ML-r²SCAN with HSE06 band edges gives a substitutional nitrogen impurity at the phosphorus site in IrP₃ (Im3̄, #204) (remark: further charges may be stable) a (0/−) charge transition level above the VBM of 0.19 eV. ML-r²SCAN+rVV10 with HSE06 band edges gives a substitutional germanium impurity at the arsenic site in Cs₂BaSnTeAs₈ (P1̄, #2) (remark: further charges may be stable) a (0/−) charge transition level above the VBM of 0.42 eV. ML-hybrid DFT (HSE06) gives a substitutional carbon impurity at the nitrogen site in MgHfN₂ (I4₁/amd, #141) (remark: further charges may be stable) a (0/−) charge transition level above the VBM of 0.53 eV. ML-r²SCAN with HSE06 band edges predicts that Mo vacancy in Ba2CaMoO6 (P21/c) (remark: further charges may be stable) has a (0/−) charge transition level above the VBM of 1.97 eV. ML-hybrid DFT (HSE06) gives Li on Zn's site in ZnGeAsP (I212121) (remark: further charges may be stable) a (0/−) charge transition level above the VBM of 0.02 eV. ML-hybrid DFT (HSE06) predicts that Zn on Sr's site in SrSeO4 (Pnma) (remark: further charges may be stable) has a (0/−) charge transition level above the VBM of 5.05 eV. ML-r²SCAN+rVV10 with HSE06 band edges gives a vacant arsenic site in Hg₂As₂N₆ (C2/m, #12) (remark: further charges may be stable) a (0/−) charge transition level above the VBM of 1.17 eV. ML-hybrid DFT (HSE06) gives a vacant copper site in BaCu₂Te₂ (Fddd, #70) (remark: further charges may be stable) a (0/−) charge transition level above the VBM of 0.02 eV. ML-DD-RSH-CAM predicts that a vacant silver site in AgZn₂AlTe₄ (I4̄2m, #121) (remark: further charges may be stable) has a (0/−) charge transition level above the VBM of 0.04 eV. ML-r²SCAN with HSE06 band edges predicts that Se on I's site in HoOI (P4/nmm) (remark: further charges may be stable; 4f levels left out) has a (0/−) charge transition level above the VBM of 1.28 eV. ML-hybrid DFT (HSE06) predicts that N on O's site in Ba2InNbO6 (Fm-3m) (remark: further charges may be stable) has a (0/−) charge transition level above the VBM of 1.75 eV. ML-hybrid DFT (HSE06) gives a substitutional nitrogen impurity at the oxygen site in ZrO₂ (P2₁/c, #14) (remark: further charges may be stable) a (0/−) charge transition level above the VBM of 2.02 eV.